# Approximate values from a learned model for real and hypothetical materials

With ML-r2SCAN with HSE06's shift, we obtain for non-crystalline SiO<sub>2</sub>–B<sub>2</sub>O<sub>3</sub>–CaO–Al<sub>2</sub>O<sub>3</sub> (53.5 mol% SiO<sub>2</sub>, 17.8 mol% B<sub>2</sub>O<sub>3</sub>, 19.1 mol% CaO, 9.6 mol% Al<sub>2</sub>O<sub>3</sub>) (remark: a learned potential made the glass; this method failed a lab check) an estimated Tauc-plot optical bandgap of 7.04 eV.
Calculations on TiSr<sub>2</sub>K<sub>4</sub>P<sub>4</sub> (Cc, no. 9) with ML-r2SCAN+rVV10 yield an E<sub>form</sub> of -0.91 eV/atom.